# ML estimates for materials that may not exist (not calculations)

With ML-DFT-r2SCAN, we obtain for As2CPTa4 (#164) a daylight through a 10 nm film of 22 %.
With ML-DFT-r2SCAN, we obtain for V5MoFe2 (I4/mmm) a daylight through a 10 nm film of 16 %.
With ML-DFT-r2SCAN, we obtain for NiTaTi2 (#123) a daylight through a 10 nm film of 24 %.
With ML-DFT-r2SCAN, we obtain for CSe3Zr4 (#65) a daylight through a 10 nm film of 37 %.
With ML-DFT-r2SCAN, we obtain for Ca3Pd2Pt7 (#166) a daylight through a 10 nm film of 24 %.
Calculations on YIrB4 (I4/mmm) with ML-DFT-r2SCAN yield a daylight through a 10 nm film of 29 %.
Calculations on Al2CaZn (#99) with ML-DFT-r2SCAN yield a daylight through a 10 nm film of 15 %.
With ML-DFT-r2SCAN, we obtain for Ag3La2Mg2Sn10Y3 (#62) a daylight through a 10 nm film of 19 %.
With ML-DFT-r2SCAN, we obtain for MgTaTe3 (#63) a daylight through a 10 nm film of 44 %.
Calculations on Cu2ErZn4 (#65) with ML-DFT-r2SCAN yield a daylight through a 10 nm film of 29 %.
Calculations on CaMg6Ni3SiSr (#8) with ML-DFT-r2SCAN yield a daylight through a 10 nm film of 28 %.
Calculations on La2OSe4Si3Y6 (#166) with ML-DFT-r2SCAN yield a daylight through a 10 nm film of 46 %.
With ML-DFT-r2SCAN, we obtain for Ge2IrY3 (#62) a daylight through a 10 nm film of 29 %.
With ML-DFT-r2SCAN, we obtain for Ga4Mn2Sr3 (#12) a daylight through a 10 nm film of 32 %.
With ML-DFT-r2SCAN, we obtain for GaPtV2Y3Zr15 (#160) a daylight through a 10 nm film of 21 %.
With ML-r2SCAN+rVV10, we obtain for O2PtY3 (#71) a daylight through a 10 nm film of 56 %.
Calculations on Au3BiLa24Rh15 (#25) with ML-DFT-r2SCAN yield a daylight through a 10 nm film of 26 %.
With ML-DFT-r2SCAN, we obtain for Ir3Mn3Nd3Si6Sr6Zn2 (#166) a daylight through a 10 nm film of 31 %.
With ML-DFT-r2SCAN, we obtain for As2C3V5 (#166) a daylight through a 10 nm film of 25 %.
With ML-DFT-r2SCAN, we obtain for GdGeLa (#139) a daylight through a 10 nm film of 27 %.
Calculations on Au3Ga2La2 (#63) with ML-DFT-r2SCAN yield a daylight through a 10 nm film of 27 %.
Calculations on Ag4Au5Ga (#123) with ML-DFT-r2SCAN yield a daylight through a 10 nm film of 39 %.
With ML-DFT-r2SCAN, we obtain for CuGaRu2Sc4 (#166) a daylight through a 10 nm film of 32 %.
Calculations on Ag5Al7 (Pmm2) with ML-DFT-r2SCAN yield a daylight through a 10 nm film of 15 %.